Estimates, from a fitted model

# ML-estimated electronic permittivity; ML-estimated formation enthalpy per atom [eV per atom]; ML-estimated thermal conductivity [W/mK]; ML-estimated atomic volume Ω [Å³]; ML-estimated band gap [eV]
Ge0.543Sn0.405Mn0.052S0.5Te0.5: 14.6 -0.33 0.68 26 0.73
MnBi0.53Sb1.47Te4: 28.4 -0.25 1.09 30 0.14
erbium niobate: 4.57 -3.46 2.92 12.2 5.0
In6H4O11: 3.79 -1.66 5.7 10.5 3.4
AlSn3F15: 2.09 -2.79 2.76 13.0 6.6
Zn0.39Fe0.61CO3: 3.29 -1.61 3.36 9.7 3.4
MnBi0.09Sb1.91Te4: 30.2 -0.25 1.14 30 0.17
Na2Hf2Te5: 8.7 -1.04 0.72 30 0.78
Y2Se3: 6.4 -2.14 2.59 28 2.2
SO5: 2.41 -0.40 2.23 15.8 5.0
SrTiSeO6: 3.66 -2.31 3.30 13.1 3.4
Hf2Mg3H18N6Cl14: 2.82 -1.18 1.14 15.3 5.0
PO2: 2.61 -2.17 5.0 13.5 6.6
RbFeTe2O8: 3.67 -1.43 2.77 14.9 2.3
CeNF: 5.5 -2.92 5.9 14.7 2.2
MnBi0.17Sb1.83Te4 (R-3m): 31.6 -0.25 1.15 30 0.20